NbAu2 on 4H-SiC(0001) | ML-r2SCAN with HSE06 band edges (remark: this method failed a lab check) | Schottky barrier Φ_n 1.5 eV
AuMg6Ge2 in #71, (001)-oriented surface | ML-r²SCAN | surface energy γ 0.9 J/m^2
V3O5B in #18, neutral O vacancy, O-rich chemical potentials | ML-r2SCAN+U | formation energy E_f 5.9 eV
amorphous Si80Zr20 oxynitride with 66% N | ML-r2SCAN with HSE06's shift (remark: a learned potential made the glass; this method failed a lab check) | predicted Tauc band gap 3.6 eV
NbV2MnTe8 in #25 | ML-HSE | predicted band gap E_g 0.0 eV
Ca2P2Se6 in #14 | ML-r²SCAN | bulk modulus K 32 GPa
C30Rb38Cl6O2 in #2 | ML-r2SCAN+rVV10 | m_h 7 m₀
AlPd5Sc2 in #55 | ML-r²SCAN | intraband plasma frequency 3.1 eV
YLi2O6FN in #146 | ML-r2SCAN+U+rVV10 | predicted band gap E_g 1.6 eV
TlAu in #63, (111)-oriented surface | ML-RPBE | RPBE adsorption energy of H 0.4 eV
LiSbS2 in #164 | ML-r2SCAN+rVV10 | predicted band gap E_g 1.0 eV
Al7Mg8 in #83, (123)-oriented surface | ML-RPBE | RPBE adsorption energy of H -0.1 eV
Ag36Cs7Se22 in #225, paired Ag-on-Cs and Cs-on-Ag antisites, charge: 0 | ML-r2SCAN+rVV10 | energy cost of swapping two nearby atoms 1.9 eV
In3MgBa4 in #123, (103)-oriented surface | ML-r²SCAN | surface energy γ 0.5 J/m^2
SiGe(001)–ScCu interface | ML-r2SCAN with HSE06 band edges (remark: this method failed a lab check) | Schottky barrier Φ_n 0.3 eV
F-43m VFeSb(110) on P-3m1 HfS2(0001) | ML-r2SCAN+rVV10 with HSE06 band edges | valence band step from HfS2 to VFeSb 0.9 eV